Surrogate-model predictions

## AlAs (110) grown on YSF (10-10)
ML-estimated r2SCAN+rVV10 results
work of separation: 0.89 J/m²

## Ta3B2 (110) grown on BaMg2P2 (10-11)
ML-estimated r2SCAN+rVV10 results
remark: this method failed a lab check: work of separation
work of separation: 2.02 J/m²

## Ce(111) on TiSi-ended Ti5Si3(0001) (Mn5Si3 structure)
ML-estimated r2SCAN+rVV10 results
remark: this method has passed no lab check, and failed one on pairs that react
work of separation: 2.72 J/m²

## Ra (110) grown on NaN3 (11-20)
ML-estimated r2SCAN+rVV10 results
remark: this method failed a lab check: work of separation
work of separation: 0.53 J/m²

## Rh2P (111) grown on BaCu2S2 (101)
ML-estimated r2SCAN+rVV10 results
remark: this method failed a lab check: work of separation
work of separation: 1.48 J/m²

## FeCo (110) grown on RbPrSe2 (10-14)
ML-estimated r2SCAN+rVV10 results
remark: this method failed a lab check: work of separation
work of separation: 1.39 J/m²

## Pt (111) grown on Ba2HfS4 (101)
ML-estimated r2SCAN+rVV10 results
remark: this method failed a lab check: work of separation
work of separation: 1.82 J/m²

## Pnma SrNbO3(100) on Fm-3m TbAs(100)
ML-estimated r2SCAN+rVV10 results
work of separation: 1.7 J/m²

## hexagonal BN (0001) grown on Rb2Se (111)
ML-estimated r2SCAN+rVV10 results
work of separation: 0.21 J/m²

## Ni (111)–NiGe (111) (MnP type) interface
ML-estimated r2SCAN+rVV10 results
remark: this method has passed no lab check, and failed one on pairs that react
work of separation: 3.48 J/m²

## Pt2B (0001) grown on tetragonal MoO2 (001)
ML-estimated r2SCAN+rVV10 results
work of separation: 1.94 J/m²

## Ag2BaSnS4 (010) grown on SrZn2P2 (0001)
ML-estimated r2SCAN+rVV10 results
work of separation: 0.52 J/m²

## NbSi2 (10-10) grown on YNi2 (100)
ML-estimated r2SCAN+rVV10 results
work of separation: 3.92 J/m²

## ZrNi3 (10-10) grown on MgCN2 (01-12)
ML-estimated r2SCAN+rVV10 results
remark: this method failed a lab check: work of separation
work of separation: 1.16 J/m²

## NiSb2 (101) grown on AlSb (100)
ML-estimated r2SCAN+rVV10 results
remark: this method failed a lab check: work of separation
work of separation: 1.25 J/m²

## TiS3 (001) grown on LiOH (001)
ML-estimated r2SCAN+rVV10 results
work of separation: 0.2 J/m²

## Ru7B3 (0001) grown on Ti (0001)
ML-estimated r2SCAN+rVV10 results
work of separation: 6.28 J/m²

## Cu2GeTe3 (010) grown on PdCoO2 (0001)
ML-estimated r2SCAN+rVV10 results
work of separation: 2.51 J/m²

## PtGe2 (010) grown on NiGe (101)
ML-estimated r2SCAN+rVV10 results
work of separation: 2.1 J/m²

## P63/mcm Ta5N6(0001) on Pm-3m YB6(111)
ML-estimated r2SCAN+rVV10 results
work of separation: 2.2 J/m²

## Sb (0001) grown on Si (111)
ML-estimated r2SCAN+rVV10 results
remark: this method failed a lab check: work of separation
work of separation: 1.21 J/m²

## Ti2AlN (0001) grown on ZrSiS (001)
ML-estimated r2SCAN+rVV10 results
work of separation: 3.18 J/m²

## Zr (0001) grown on Ta (110)
ML-estimated r2SCAN+rVV10 results
work of separation: 4.17 J/m²

## Pnma Ni2Si(100) on Im-3m Nb(100)
ML-estimated r2SCAN+rVV10 results
work of separation: 4.64 J/m²

## Sc5Ge3 (0001) grown on Ga2Te5 (100)
ML-estimated r2SCAN+rVV10 results
remark: this method failed a lab check: work of separation
work of separation: 2.51 J/m²

## Pt3Sn (111)–Ta-terminated TaN (0001) (ε-TaN structure) interface
ML-estimated r2SCAN+rVV10 results
remark: this method has passed no lab check, and failed one on pairs that react
work of separation: 5.37 J/m²

## Zr (0001) grown on Hf5Si3 (0001)
ML-estimated r2SCAN+rVV10 results
work of separation: 3.61 J/m²

## R-3 MgTiO3(0001) on Fm-3m HfO2(110)
ML-estimated r2SCAN+rVV10 results
work of separation: 1.55 J/m²

## SrTe (100) grown on AlGaN2 (100) [wurtzite (11-20)]
ML-estimated r2SCAN+rVV10 results
work of separation: 0.58 J/m²

## Ni3Sn4 (001) grown on YNiBi (100)
ML-estimated r2SCAN+rVV10 results
remark: this method failed a lab check: work of separation
work of separation: 2.03 J/m²

## NdPt2 (111) grown on Li3Sb (111)
ML-estimated r2SCAN+rVV10 results
remark: this method failed a lab check: work of separation
work of separation: 1.78 J/m²

## Ti3AlC (110) grown on SiO2 (100) [I-42d]
ML-estimated r2SCAN+rVV10 results
remark: this method failed a lab check: work of separation
work of separation: 3.33 J/m²